Values estimated by a neural network for materials that may not exist (not calculations)

When glassy Si26.9Ta5.5O67.6 is calculated with ML-r²SCAN (remark: a learned potential made the glass), the ΔE_f is -2.93 eV atom⁻¹. We ran ML-r2SCAN+rVV10 with HSE06 band edges on Pm-3m TmTl(110) on I-42d CuGaSe2(110) (remark: this method failed a lab check; 4f levels left out) and found that its Schottky barrier height for electrons is 0.23 eV. When Zr7ReCu16 (C222_1) is calculated with ML-r²SCAN, the shear modulus is 53 GPa. When glassy gallium-germanium-arsenic-tellurium (5 at.% Ga, 12 at.% Ge, 23 at.% As and 60 at.% Te) is calculated with ML-r2SCAN+rVV10 (remark: a learned potential made the glass), the Young's modulus E is 20.8 GPa. When V2ZnFe2O8(OH)2 (P2_1/c) is calculated with ML-r2SCAN+U, the B_0 is 90 GPa. We ran ML-r²SCAN on ZrZn2In2Fe3Au4 (I-4m2) and found that its shear modulus is 28.1 GPa. We ran ML-r²SCAN on Sr2Be3Sc2B2O11 (I-4m2) (temperature: 300) and found that its average LTC at 300 K excluding isotope scattering, from r2SCAN Boltzmann transport calculations is 4.6 W/m-K. We ran ML-HSE on CaPt4Sb (F-43m) and found that its estimated band gap is 0.00 eV.